Properties predicted by machine learning for real and hypothetical materials:

Pb(111)–1L-MoSi2N4 interface | ML-r2SCAN+rVV10 with HSE06 band edges (remark: this method failed a lab check) | E_c − E_F at the interface 0.1 eV
TiB2(10-12)/PbZrO3(001) interface | ML-r2SCAN+rVV10 with HSE06 band edges (remark: this method failed a lab check) | E_c − E_F at the interface 0.5 eV
orthorhombic CaMg2Al2N4 in Pmm2 | ML-DFT-r2SCAN | hole effective mass 1.4 m0
orthorhombic Mg2Cu2Ga in Immm | ML-DFT-r2SCAN | free-carrier plasma frequency 6.8 eV
orthorhombic AgHgSI in Pmma | ML-r2SCAN and r2SCAN+rVV10 | electronic dielectric constant 5.9
MgMoO4(110) on hexagonal ZnS(0001)A [4H polytype] | ML-r2SCAN+rVV10 (remark: this method failed a lab check) | work of interfacial separation 0.5 J m-2
a-Al–Nb–Sr–O (18.3 at.% Al, 11.7 at.% Nb, 6.6 at.% Sr and 63.4 at.% O) | ML-DFT-r2SCAN (remark: a learned potential made the glass) | static dielectric constant 13
Ag2LaInSe4 in I-4 | ML-r2SCAN+rVV10 | E_f -0.9 eV/atom
amorphous SiO2/HfO2 gate stack with 75% Yb–25% Lu oxide dipole layer | ML-DFT-r2SCAN (remark: a learned potential made the glass; this method failed a lab check; the HfO2 is largely crystalline) | threshold voltage shift -0.26 V
IrCr electrode on amorphous Al2O3 | ML-DFT-r2SCAN (remark: a learned potential made the glass) | W_sep (unrelaxed) 2.1 J m-2
MoIr electrode on amorphous SiO2 | ML-DFT-r2SCAN (remark: a learned potential made the glass) | W_sep (unrelaxed) 1.4 J m-2
rhombohedral Y3InO6 in R-3, nickel interstitial | an ML model of the study of a defect (r2SCAN, against HSE06's band edges) (remark: further charges may be stable) | formation energy of the defect with the Fermi level at mid-gap, under growth conditions that favour it 2.1 eV
hexagonal Sc3Mn3V45Ga7 in P63mc | ML-DFT-r2SCAN (remark: without LO-TO splitting) | ω_max(Γ) 348 cm⁻¹
Cd3Cu3Sb4 in I-43d | ML-DFT-r2SCAN | elastic shear modulus 18 GPa
tetragonal Ni21Cu2B20 in I4/mmm | ML-DFT-r2SCAN | bulk modulus B 259 GPa
CaYCuSeS2 in Cmcm | ML-r2SCANh | low-frequency dielectric constant 14